| Compound | Symmetry | Case | Functional | Barrier height for migration [eV] |
|---|---|---|---|---|
| NaO$_{8}$Ta$_{3}$ | C2/c | interstitial sodium diffusion, ion charge: 1, path: the easiest | ML-HSE06 on a learned potential's paths | 0.66 |
| AuPSn | Pm | interstitial phosphorus diffusion, path: the easiest | ML-r²SCAN on a learned potential's paths | 0.68 |